# Output of a DFT surrogate for possibly hypothetical materials (not calculations)

[ML-HSE06 + SOC] AlAs₁₋ₓPₓ (x = 0.5625)/AlP heterojunction, pseudomorphic on ZnSe(001) (remark: this method failed a lab check): ΔEc (AlP relative to AlAs₀.₄₃₇₅P₀.₅₆₂₅) = -0.2 eV
[ML-HSE06 + SOC] GaAs/Al₀.₀₆₂₅Ga₀.₉₃₇₅As₀.₄₃₇₅P₀.₅₆₂₅ heterojunction, pseudomorphic on GaAs(001) (remark: this method failed a lab check): ΔEc (Al₀.₀₆₂₅Ga₀.₉₃₇₅As₀.₄₃₇₅P₀.₅₆₂₅ relative to GaAs) = 0.2 eV
[ML-HSE06 + SOC] InₓGa₁₋ₓAs (x = 0.9375)/Hg₀.₄₃₇₅Zn₀.₅₆₂₅S₀.₄₃₇₅Se₀.₄₃₇₅Te₀.₁₂₅ heterojunction, pseudomorphic on GaAs(001) (remark: this method failed a lab check): ΔEc (Hg₀.₄₃₇₅Zn₀.₅₆₂₅S₀.₄₃₇₅Se₀.₄₃₇₅Te₀.₁₂₅ relative to In₀.₉₃₇₅Ga₀.₀₆₂₅As) = 0.0 eV
[ML-HSE06 + SOC] AlₓGa₁₋ₓSb (x = 0.875)/AlAs₁₋ₓSbₓ (x = 0.8125) heterojunction, pseudomorphic on GaAs(001) (remark: this method failed a lab check): ΔEc (AlAs₀.₁₈₇₅Sb₀.₈₁₂₅ relative to Al₀.₈₇₅Ga₀.₁₂₅Sb) = 0.0 eV
[ML-HSE06 + SOC] Si₁₋ₓGeₓ (x = 0.75)/Si₁₋ₓGeₓ (x = 0.8125) heterojunction, pseudomorphic on Si₀.₃₇₅Ge₀.₆₂₅(001) (remark: this method failed a lab check): ΔEc (Si₀.₁₈₇₅Ge₀.₈₁₂₅ relative to Si₀.₂₅Ge₀.₇₅) = 0.0 eV
[ML-HSE06 + SOC] Ge0.90625Sn0.09375/Si0.21875Ge0.75Sn0.03125 on Zn0.0625Cd0.9375S(001) (remark: this method failed a lab check): ΔEc (Si₀.₂₁₈₇₅Ge₀.₇₅Sn₀.₀₃₁₂₅ relative to Ge₀.₉₀₆₂₅Sn₀.₀₉₃₇₅) = 0.2 eV
[ML-HSE06 + SOC] Ge/Al0.4375Ga0.5625As0.4375P0.5625 on GaP(001) (remark: this method failed a lab check): ΔEc (Al₀.₄₃₇₅Ga₀.₅₆₂₅As₀.₄₃₇₅P₀.₅₆₂₅ relative to Ge) = 0.0 eV
[ML-HSE06 + SOC] ZnTe/Al0.6875Ga0.3125As on GaAs(001) (remark: this method failed a lab check): ΔEc (Al₀.₆₈₇₅Ga₀.₃₁₂₅As relative to ZnTe) = -0.3 eV